Values estimated by a neural network for known or invented materials (not first-principles results).

AlInN₂(010) [wurtzite (10-10)]/SrO(100) junction by ML-r2SCAN+rVV10 (remark: this method failed a lab check) => ideal work of separation 1.03 J m-2
Fm-3m Al(110) on I4/mmm MoSi2(001) by ML-r2SCAN+rVV10 (remark: this method failed a lab check) => ideal work of separation 2.37 J m-2
CaNb₂O₄(100)/monoclinic MoO₂(101̄) junction by ML-r2SCAN+rVV10 (remark: this method failed a lab check) => ideal work of separation 1.63 J m-2
Rh(110)/YBO₃(100) junction by ML-r2SCAN+rVV10 (remark: this method failed a lab check) => ideal work of separation 1.67 J m-2
CuSe₂(001)/KMgH₃(110) junction by ML-r2SCAN+rVV10 (remark: this method failed a lab check) => ideal work of separation 0.84 J m-2
CaMg₂N₂(0001)/SnSe(100) (Pnma) junction, fit 2 by ML-r2SCAN+rVV10 (remark: this method failed a lab check) => ideal work of separation 0.68 J m-2
TiN(100)/ZnTe(110) junction by ML-r2SCAN+rVV10 (remark: this method failed a lab check) => ideal work of separation 0.51 J m-2
Pt₂Te₃(0001)/MoP₂(021) junction by ML-r2SCAN+rVV10 (remark: this method failed a lab check) => ideal work of separation 0.65 J m-2
Sn₂S₃(101)/KI(100) junction, fit 2 by ML-r2SCAN+rVV10 (remark: this method failed a lab check) => ideal work of separation 0.18 J m-2
SnS(100)/Mo₂C(010) junction by ML-r2SCAN+rVV10 (remark: this method failed a lab check) => ideal work of separation 2.33 J m-2
LuS(100)/PrScO₃(101) junction, fit 3 by ML-r2SCAN+rVV10 (remark: this method failed a lab check) => ideal work of separation 1.59 J m-2
BaCO₃(101)/bcc W(110) junction, fit 2 by ML-r2SCAN+rVV10 (remark: this method failed a lab check) => ideal work of separation 1.01 J m-2